## MgCrO$_{4}$ (magnesium chromate) (No. 63), Cr antisite on the Mg site
ML-r2SCAN with HSE06 band edges results
remark: further charges may be stable
(0/+) defect level above the top of the valence band: 2.97 eV

## Lu5GaS9 (P-1), Ce on Lu's site
ML-HSE06 results
remark: further charges may be stable
(0/+) defect level above the top of the valence band: 1.02 eV

## RaMg$_{2}$Mo$_{3}$O$_{12}$ (No. 2), H incorporated on the O sublattice
ML-r2SCAN with HSE06 band edges results
remark: further charges may be stable
(0/+) defect level above the top of the valence band: 3.87 eV

## CaZn$_{2}$P$_{2}$ (No. 164), native P interstitial
ML-HSE06 results
remark: further charges may be stable
(0/+) defect level above the top of the valence band: 0.45 eV

## scheelite erbium orthovanadate, Zr incorporated on the Er sublattice
ML-DD-RSH-CAM results
remark: further charges may be stable; 4f levels left out
(0/+) defect level above the top of the valence band: 3.57 eV

## Ta3N5 (Cmcm), W on Ta's site
ML-r2SCAN with HSE06 band edges results
remark: further charges may be stable
(0/+) defect level above the top of the valence band: 2.13 eV

## La$_{4}$Zr$_{3}$O$_{12}$ (No. 1), Nb incorporated on the Zr sublattice
ML-DD-RSH-CAM results
remark: further charges may be stable
(0/+) defect level above the top of the valence band: 4.54 eV

## AgSnO(AsO₄) (C2/c), Liᵢ center
ML-r2SCAN with HSE06 band edges results
remark: further charges may be stable
(0/+) defect level above the top of the valence band: 2.33 eV

## KAsF$_{6}$ (potassium hexafluoroarsenate) (No. 166), F-site vacancy
ML-r2SCAN with HSE06 band edges results
remark: further charges may be stable
(0/+) defect level above the top of the valence band: 4.30 eV

## Ag$_{2}$W$_{2}$O$_{7}$ (silver ditungstate) (No. 2), F incorporated on the O sublattice
ML-HSE06 results
remark: further charges may be stable
(0/+) defect level above the top of the valence band: 2.24 eV

## Y3FeO6 (Cmc21), C on O's site
ML-HSE06 results
remark: further charges may be stable
(0/+) defect level above the top of the valence band: 2.65 eV

## CsTa3O6(SeO3)2 (P-3m1), Ba on Cs's site
ML-r2SCAN with HSE06 band edges results
remark: further charges may be stable
(0/+) defect level above the top of the valence band: 4.13 eV

## ordered CuIn$_{0.5}$Al$_{0.5}$Te$_{2}$ (No. 82), Pr incorporated on the In sublattice
ML-DD-RSH-CAM results
remark: further charges may be stable; 4f levels left out
(0/+) defect level above the top of the valence band: 0.01 eV

## BaZrS3 (Pnma), N on S's site
ML-r2SCAN+rVV10 with HSE06 band edges results
remark: further charges may be stable
(0/+) defect level above the top of the valence band: 0.59 eV

## Sr$_{7}$Zr(BO$_{3}$)$_{6}$ (No. 148), Cl incorporated on the O sublattice
ML-r2SCAN with HSE06 band edges results
remark: further charges may be stable
(0/+) defect level above the top of the valence band: 4.29 eV

## LiBeBiTeSe$_{2}$ (No. 2), Al incorporated on the Be sublattice
ML-r2SCAN+rVV10 with HSE06 band edges results
remark: further charges may be stable
(0/+) defect level above the top of the valence band: 1.55 eV

## ZnAlPSe (R3m), P vacancy
ML-r2SCAN with HSE06 band edges results
remark: further charges may be stable
(0/+) defect level above the top of the valence band: 1.48 eV

## GeO$_{2}$ (germanium dioxide) (No. 136), P incorporated on the Ge sublattice
ML-HSE06 results
remark: further charges may be stable
(0/+) defect level above the top of the valence band: 3.81 eV

## Ge$_{2}$Si$_{5}$As$_{5}$ (No. 10), native As interstitial
ML-HSE06 results
remark: further charges may be stable
(0/+) defect level above the top of the valence band: 0.49 eV

## Zn4TeSe3 (P-43m), Zn on Te's site
ML-r2SCAN with HSE06 band edges results
remark: further charges may be stable
(0/+) defect level above the top of the valence band: 1.25 eV

## Ca$_{2}$Ga$_{2}$Se$_{5}$ (No. 164), interstitial H atom
ML-HSE06 results
remark: further charges may be stable
(0/+) defect level above the top of the valence band: 1.10 eV

## CaMoO$_{4}$ (calcium molybdate) (No. 14), interstitial H atom
ML-DD-RSH-CAM results
remark: further charges may be stable
(0/+) defect level above the top of the valence band: 5.44 eV

## Na3Tm2InSe6 (C2/m), Mg on Na's site
ML-r2SCAN+rVV10 with HSE06 band edges results
remark: further charges may be stable; 4f levels left out
(0/+) defect level above the top of the valence band: 2.12 eV

## Cu$_{2}$CdGeTeS$_{3}$ (No. 8), As incorporated on the Ge sublattice
ML-HSE06 results
remark: further charges may be stable
(0/+) defect level above the top of the valence band: 0.85 eV

## CuGaSe$_{2}$ (copper gallium diselenide) (No. 122), Rh incorporated on the Ga sublattice
ML-r2SCAN with HSE06 band edges results
remark: further charges may be stable
(0/+) defect level above the top of the valence band: 0.34 eV

## SmSeF (P4/nmm), Sc on Sm's site
ML-r2SCAN with HSE06 band edges results
remark: further charges may be stable; 4f levels left out
(0/+) defect level above the top of the valence band: 0.01 eV

## Gd$_{2}$CdSe$_{4}$ (No. 227), native Gd interstitial
ML-DD-RSH-CAM results
remark: further charges may be stable
(0/+) defect level above the top of the valence band: 1.94 eV

## Y3TaO7 (C2221), W on Ta's site
ML-HSE06 results
remark: further charges may be stable
(0/+) defect level above the top of the valence band: 3.22 eV

## LiGe$_{2}$N$_{3}$ (No. 36), N antisite on the Ge site
ML-HSE06 results
remark: further charges may be stable
(0/+) defect level above the top of the valence band: 1.83 eV

## ordered In$_{0.5}$Al$_{0.5}$P (No. 160), P antisite on the Al site
ML-r2SCAN with HSE06 band edges results
remark: further charges may be stable
(0/+) defect level above the top of the valence band: 1.09 eV

## Li$_{3}$Zn$_{2}$SbO$_{6}$ (No. 12), Al incorporated on the Zn sublattice
ML-DD-RSH-CAM results
remark: further charges may be stable
(0/+) defect level above the top of the valence band: 5.90 eV

## ordered Cd$_{0.25}$Zn$_{0.75}$Se (No. 215), Zn antisite on the Se site
ML-DD-RSH-CAM results
remark: further charges may be stable
(0/+) defect level above the top of the valence band: 2.03 eV